Q: What does ML-r2SCAN meta-GGA give for the crystalline Lu₃Mg–a-Al₂O₃ interface (remark: a learned potential made the glass)?
A: The work of adhesion W_ad for rigid separation is 4.2 J/m^2.

Q: What does ML-HSE06 hybrid DFT give for Cu4 In1 Mg11 P1 Te15 in Cm, monoclinic?
A: The predicted bandgap is 0.5 eV.

Q: What does ML-r2SCAN meta-GGA give for dilute-limit Sn incorporation in W (wolfram) in Pm3̄n, cubic?
A: The solution enthalpy referenced to the pure solute element is 1.6 eV.

Q: What does ML-r2SCAN meta-GGA give for amorphous Ge39Hf28Pb23Si10 oxide (remark: a learned potential made the glass)?
A: The static k value is 12.

Q: What does ML-r2SCAN meta-GGA give for a (111̄)-oriented As1 Ba1 La3 O13 Si3 surface in P2₁, monoclinic?
A: The surface formation energy is 0.8 J/m^2.

Q: What does ML-r2SCAN meta-GGA give for B8 Co21 Hf1 Ni8 Sc3 in Imm2, orthorhombic?
A: The shear modulus of elasticity is 102 GPa.

Task: estimate the ML-r²SCAN+rVV10 result for Pu2C3-type Y₂C₃(100) on a cubic KBr(100) substrate (remark: this method failed a lab check).
Answer: interface separation energy 0.5 J/m^2

Q: What does ML-r2SCAN meta-GGA give for a (010)-oriented Co1 Li1 O4 Si1 surface in Pnma, orthorhombic?
A: The ionization potential (IP) is 6.0 eV.

Q: What does ML-r²SCAN+U give for F14 Li1 Mn3 Np1 O1 in Cm, monoclinic?
A: The bulk modulus K is 39 GPa.

Task: estimate the ML-r2SCAN meta-GGA result for Cr1 Mg14 Sb1 in P6̄m2, hexagonal.
Answer: predicted bandgap 0.0 eV

Q: What does ML-r2SCAN meta-GGA give for Be on AlAs(001)?
A: The interface energy E_int is 1.8 J/m^2.

Task: estimate the ML-r²SCAN+U result for TlPd2N4 in P21/m.
Answer: shear modulus of elasticity 20 GPa

Q: What does ML-r2SCAN meta-GGA give for Ge7 Zn3 in P6₃mc, hexagonal?
A: The predicted bandgap is 0.0 eV.

Task: estimate the ML-r2SCAN meta-GGA result for Co1 Hf3 N4 Zr3 in Cmmm, orthorhombic.
Answer: plasma frequency ω_p 3.2 eV

Q: What does ML-r2SCAN meta-GGA give for Ba4 Ge1 O16 Sn5 in Cm, monoclinic?
A: The ε_∞ (r2SCAN) is 3.7.

Q: What does ML-r2SCAN meta-GGA give for a (010)-oriented C1 Mo2 O8 Si1 surface in Pbcn, orthorhombic?
A: The ionization potential (IP) is 6.8 eV.

Q: What does ML-r2SCAN meta-GGA give for a CaBi₂/Ga₂AsSb(001) Schottky contact?
A: The interface energy E_int is -0.2 J/m^2.

Task: estimate the ML model of a learned potential result for a-S₂₁Si₁₅Te₆₄.
Answer: mass per unit volume 4.5 g/cm³

Task: estimate the ML-r2SCAN meta-GGA result for chervetite (lead(II) pyrovanadate).
Answer: direction-averaged phonon thermal conductivity of the isotopically pure crystal at 300 K from the Boltzmann transport equation with r2SCAN 0.9 W/(m·K)

Task: estimate the ML-r2SCAN meta-GGA result for H1 Pr1 Zn1 in Cmcm, orthorhombic.
Answer: E_f -0.5 eV atom⁻¹

Q: What does ML-r2SCAN meta-GGA give for dilute-limit Ni incorporation in Ti (titanium) in Im3̄m, cubic?
A: The solution enthalpy referenced to the pure solute element is -0.2 eV.

Task: estimate the ML-r2SCAN meta-GGA result for a (0001)-oriented In1 P1 Se2 Zn2 surface in P3m1, trigonal.
Answer: surface formation energy 0.5 J/m^2

Q: What does ML-r2SCAN meta-GGA give for a solid solution of cadmium in aluminum at a temperature of 900 K?
A: The grain-boundary segregation free energy ΔG_seg is -0.4 eV.

Q: What does ML-r²SCAN with HSE06's shift give for amorphous Ga₃₄Ta₆₆ alloy (remark: a learned potential made the glass; this method failed a lab check)?
A: The predicted Tauc gap is 2.8 eV.